Estimates, from a fitted model

ML-estimated formation energy [eV/atom]
YPd, -0.86
Cs12Ho3In2As9, -0.78
Sb3Te5, -0.12
NaCeCl4, -2.54
SiS (Fd-3m, cubic), -0.50
Sr2SbTl5Cr2O13, -1.78
BaAsF7, -2.98
K2Be, 0.20